Rb<sub>3</sub>Zr<sub>2</sub>Ga<sub>2</sub>Au<sub>3</sub>Br<sub>28</sub> (P-1, #2) / ML-r²SCAN+rVV10 shifted to the HSE06 gap / birefringence at long wavelengths: 0.24
Cs<sub>3</sub>TeSe<sub>3</sub>Cl (P6<sub>3</sub>, #173) / ML-r²SCAN+rVV10 shifted to the HSE06 gap / birefringence at long wavelengths: 0.11
Sr<sub>2</sub>MgUS<sub>6</sub> (P2<sub>1</sub>/c, #14) / ML-r²SCAN shifted to the HSE06 gap + spin-orbit coupling / birefringence at long wavelengths: 0.020
Ca<sub>7</sub>Ti<sub>2</sub>Mn<sub>3</sub>Co<sub>4</sub>O<sub>20</sub> (P3, #143) / ML-r²SCAN+U shifted to the HSE06 gap / birefringence at long wavelengths: 0.05